Estimated by a model fitted to DFT

ML-r2SCAN gives germanium interstitial migration in tetragonal zirconium dioxide in No. 137 (q = +4) a migration barrier of 2.43 eV. ML-predicted r2SCAN gives vanadium migration by the interstitial mechanism in SiC in P63mc (4H, charge +3) a migration barrier of 2.73 eV.